P63/mmc Cd(0001) on Fm-3m ZrN(100) was studied in ML-r2SCAN+rVV10, where its minimum distance across the interface d_min equals 2.71 Å.

Within ML-r2SCAN+rVV10, Pnma Sr2Si(100) with a Fm-3m Au(111) overlayer is found to have a minimum distance across the interface d_min of 2.50 Å.

Cmcm CaPtO3(110) with a Cmce BaSiN2(010) overlayer was studied in ML-r2SCAN+rVV10, where its minimum distance across the interface d_min equals 2.36 Å.

Pnma LaCrO3(100) with a Fm-3m ScS(100) overlayer was studied in ML-r2SCAN+rVV10, where its minimum distance across the interface d_min equals 1.98 Å.